Rough figures, taken from calculations and perturbed at random.

Going by approximate r²SCAN, the metastable transition level above valence band (0/-1) for interstitial H in rhombohedral LaAlO3 (R-3c) should be 3.0 eV.
Property: binding energy (positive if they attract) (Fe_Ga(0) + S_O(+4) → Fe_Ga–S_O(+4)); system: substitutional Fe on the Ga site neighboring substitutional S on the O site (Fe_Ga–S_O) in β-Ga2O3 (remark: Fe_Ga–S_O(+4) may not be converged; S_O(+4) may not be converged; the host may rearrange around S_O(+4)); approximate HSE value: 0.16 eV.
For the shift of the band offsets (AlAs less GaAs) for N replacing As at the interface between AlAs and the GaAs(001) substrate (1.56×10¹⁴ atoms/cm²), the approximate r²SCAN value is 0.0 eV.
The approximate HSE data give the segregation energy (from the interior of In0.5Al0.5P) for Sb replacing P at the interface between In0.5Al0.5P and the In0.5Ga0.5P(001) substrate (1.55×10¹⁴ atoms/cm²) as about -0.2 eV.
In the approximate r2SCAN+rVV10 with HSE06 band edges description of a cubic beryllium sulfide (110)/cubic indium arsenide (110) junction, the valence offset (film less substrate) is -1.82 eV.
The predicted unrelaxed work of separation for monolayer InSe on Bi(0001), using approximate r2SCAN+rVV10, is 0.87 J/m².
For a system consisting of substitutional La on the Ca site neighboring a F vacancy (La_Ca–V_F) in CaF2 (calcium fluoride) (Fm-3m), the approximate HSE binding energy (positive if they attract) (La_Ca(0) + v_F(-1) → La_Ca–v_F(-1)) is 0.6 eV.
When the interface of GaAs0.3125Sb0.6875 with In0.875Al0.125As, pseudomorphic on InP(001) is treated with approximate HSE06+SOC, the hole barrier from the first layer into the second is about 0.35 eV.
